| Formula | Method | Remark | Electron Schottky barrier [eV] |
|---|---|---|---|
| Fm-3m Pt(110) on Pmc21 AlInN2(010) [wurtzite (10-10)] | ML-r²SCAN+rVV10 with HSE06 band edges | this method failed a lab check | 1.07 |
| BaMoO3(100)/hexagonal BN(0001) stack | ML-r²SCAN+rVV10 with HSE06 band edges | this method failed a lab check | 1.75 |
| Fm-3m TiN(100) on C2/m SrBi2O4(100) | ML-r²SCAN+rVV10 with HSE06 band edges | this method failed a lab check | 0.20 |
| NbSe2(0001)/B(01-12) stack | ML-r²SCAN+rVV10 with HSE06 band edges | this method failed a lab check | 1.24 |
| ThSe(100)/Ag2O(110) stack | ML-r²SCAN+rVV10 with HSE06 band edges | this method failed a lab check | 0.00 |
| P63/mcm Y5Si3(10-10) on Fd-3m C(110) | ML-r²SCAN+rVV10 with HSE06 band edges | this method failed a lab check | 4.30 |
| In(110)/PtO2(210) (Pca21) stack | ML-r²SCAN+rVV10 with HSE06 band edges | this method failed a lab check | 1.03 |
| LiZn(111)/CaO2H2(0001) stack | ML-r²SCAN+rVV10 with HSE06 band edges | this method failed a lab check | 1.31 |